Machine-learning estimates, not calculations

Formula, Method, Remark, Result
Fm-3m Rh(110) on P-3m1 Sc2C(0001), ML-estimated r2SCAN+rVV10, -, separation work 4.29 J m⁻²
R-3c LaCuO3(01-12) on P63mc PbI2(0001) [4H polytype], ML-estimated r2SCAN+rVV10, this method failed a lab check: work of separation, separation work 0.36 J m⁻²
P4/mcc NbTe4(110) on P21/m ZrTe3(10-1), ML-estimated r2SCAN+rVV10, -, separation work 0.29 J m⁻²
LiGa (111) [Fd-3m] grown on BaZnO2 (0001) [P3121], ML-estimated r2SCAN+rVV10, this method failed a lab check: work of separation, separation work 0.97 J m⁻²
Cmcm CaAg(001) on Fm-3m ThO2(111), ML-estimated r2SCAN+rVV10, this method failed a lab check: work of separation, separation work 0.85 J m⁻²
Fm-3m CdF2(110) on R-3c LaAlO3(10-14), ML-estimated r2SCAN+rVV10, -, separation work 1.77 J m⁻²
W (110) on a NiGe (111) substrate, ML-estimated r2SCAN+rVV10, "this method has passed no lab check, and failed one on pairs that react", ideal work of separation (W_sep) 4.18 J m⁻²
AgCl (100) [Fm-3m] grown on SnF3 (100) [Fm-3m], ML-estimated r2SCAN+rVV10, -, separation work 0.32 J m⁻²